Estimates for ideal, clean interfaces

compound & functional & remark & work of separation [J/m²] \\
\hline
Pb(100) [Fm$\bar{3}$m]/BaMoO$_{4}$(001) [I4$_{1}$/a] interface & ML-estimated r2SCAN+rVV10 & this method failed a lab check: work of separation & 0.33 \\
CdSe(100) [F$\bar{4}$3m]/ZnS(100) [F$\bar{4}$3m] interface & ML-estimated r2SCAN+rVV10 & - & 0.85 \\
Ta$_{4}$N$_{5}$(100) [I4/m]/NbO(100) [Pm$\bar{3}$m] interface & ML-estimated r2SCAN+rVV10 & - & 3.22 \\
CuGaS$_{2}$(110) [I$\bar{4}$2d]/ZnSe$_{2}$(110) [Pa$\bar{3}$] interface & ML-estimated r2SCAN+rVV10 & - & 0.7 \\
P63/mmc ScTe(10-11) on Fm-3m MgSe(100) & ML-estimated r2SCAN+rVV10 & this method failed a lab check: work of separation & 0.7 \\
CuAu(001) [P4/mmm]/LaMg$_{2}$(100) [Fd$\bar{3}$m] interface & ML-estimated r2SCAN+rVV10 & - & 3.05 \\
Ti$_{2}$AlC(0001) [P6$_{3}$/mmc]/YCrO$_{3}$(100) [Pnma] interface & ML-estimated r2SCAN+rVV10 & this method failed a lab check: work of separation & 3.76 \\
Tc(0001) [P6$_{3}$/mmc]/Ca$_{2}$Si(100) [Pnma] interface & ML-estimated r2SCAN+rVV10 & this method failed a lab check: work of separation & 2.06 \\